Surrogate-model predictions

| crystal | symmetry | case | theory | remark | result |
|---|---|---|---|---|---|
| SnO2 | P42/mnm | W on interstitial sites in charge state +2, rutile | ML-HSE06 | - | rate-limiting migration barrier 1.53 eV |
| wurtzite GaN | - | Be_i-Cl_i complex | ML-HSE06 | shallow levels aren't counted | +2/+1 charge-state transition energy above the VBM 1.53 eV |
| InGaZnO4 | P2/m | nearest-neighbor pair of W replacing a Ga atom and an Ag atom occupying an In site, an ordered alloy | surrogate HSE06 | - | binding energy (positive if they attract) (Ag_In(-2) + W_Ga(+2) → Ag_In–W_Ga(0)) 1.35 eV |
| 4H-SiC | - | nearest-neighbor pair of substitutional S on the Si sublattice and Bi replacing a Si atom | surrogate HSE06 | shallow levels aren't counted | charge transition level (+1/0) below the conduction band minimum 0.8 eV |
| monoclinic ZrO2 | - | complex of substitutional gallium on the oxygen sublattice and an indium atom occupying a zirconium site | ML-HSE06 | shallow levels aren't counted | transition level below conduction band (+4/+2) 2.96 eV |
| GeO2 | - | -1 state of As atom at an interstitial site, rutile | ML-estimated r2SCAN | - | energy barrier for diffusion (excluding formation) 0.98 eV |
| CaF2 | - | +1 state of N substituting F and migrating via a F vacancy, fluorite-type | estimated r2SCAN | - | migration barrier 1.34 eV |
| bixbyite In2O3 | Ia-3 | Sb at a site normally held by In adjacent to a single Fe interstitial | ML-predicted HSE06 | - | pair binding energy (Sb_In(+2) + Fe_i(0) → Sb_In–Fe_i(+2)) 0.04 eV |
| θ-Al2O3 | - | Ga on O's site next to W on Al's site | estimated HSE06 | - | binding energy associated with Ga_O(+3) + W_Al(+3) → Ga_O–W_Al(+6) -2.27 eV |
| HfO2 | Pca21 | sulfur at an oxygen site paired with an iron interstitial | ML-HSE06 | shallow levels aren't counted | (-3/-4) level measured from the valence band maximum 6.08 eV |
| wurtzite AlN | - | one C atom in an interstitial position next to Ge occupying one Al site | ML-HSE06 | - | pair binding energy for a Fermi level at the valence band's top -2.65 eV |
| diamond cubic Si | - | nearest-neighbor pair of interstitial Ni and interstitial Fe | ML-HSE06 | - | binding energy at E_F = the valence band's top 0.18 eV |
| B1 MgO | - | 1NN complex of Y substituting for Mg with the Li_i defect | estimated HSE06 | - | reaction energy gain for Y_Mg(+1) + Li_i(+1) → Y_Mg–Li_i(+2) -0.48 eV |
| diamond | - | nearest-neighbor pair of a Cu_i interstitial and a Ge_C substitution | ML-estimated HSE06 | - | equilibrium binding energy at mid-gap -0.01 eV |
| germanium | - | interstitial Li atom as a nearest neighbour of substitutional Ti on the Ge site | ML-HSE06 | - | reaction energy gain for Ti_Ge(0) + Li_i(+1) → Ti_Ge–Li_i(+1) 0.11 eV |
| zinc-blende ZnSe | F-43m | Co at an interstitial site directly beside a single Cd atom replacing Zn | ML-predicted HSE06 | - | pair binding energy (Cd_Zn(0) + Co_i(0) → Cd_Zn–Co_i(0)) 0.1 eV |
| sinoite (Si2N2O) | - | V_O vacancy beside Ba at a Si site | surrogate HSE06 | shallow levels aren't counted | transition level for -1/-2 relative to the VBM 3.94 eV |
| β-Si3N4 | - | complex of Cd in place of one Si atom and substitutional P on the Si sublattice | surrogate HSE06 | - | association energy for Cd_Si(-2) + P_Si(+1) → Cd_Si–P_Si(-1) 1.54 eV |
| bulk hexagonal BN | - | complex of W substituting for B and an O interstitial | ML-HSE06 | - | equilibrium binding energy at mid-gap 3 eV |